Estimates, from a fitted model

For each compound: ML-estimated formation enthalpy [eV atom⁻¹]; ML-estimated highest phonon frequency [meV]
Li$_2$Rb$_6$Gd$_2$Se$_3$Cl$_{26}$ | -1.6, 43.3
Tm$_{0.96}$Te$_{0.98}$S$_{0.02}$ | -1.6, 21.3
V$_2$H (#21) | -0.12, 130
FeSI | -0.43, 52.9
KBCl4 | -1.6, 90.9
TbGaO3 | -3.1, 84.4
RbSeS | -0.8, 53.4
Mg$_2$Cd$_6$Sn$_3$Se$_{14}$ | -0.69, 36.6
ErOF | -4.2, 65.1
Fe$_2$N$_{0.728}$O$_{0.182}$ | -0.20, 83.7
Al$_3$As | -0.19, 46.3
MgV4O11 | -2.5, 125
Si$_4$Pb (#194) | 0.13, 61.4
Gd4Ge2Y2O13 | -3.4, 94.1
Na3AlFe2F12 | -3.0, 83.0
TeMoO6 | -1.5, 116
Nb$_3$S$_4$ | -1.2, 52.0
S$_{0.48}$Ir$_{0.52}$ | -0.37, 52.4
EuAl$_3$Ni$_2$ | -0.56, 46.4
HfHg$_3$ | -0.14, 14.7
GdTb$_2$ | -0.08, 15.1
K$_9$YGa$_3$H$_{21}$ | -0.33, 201
YAl$_4$Co | -0.52, 47.7
BiS$_{0.4}$Se$_{0.6}$F | -1.3, 41.3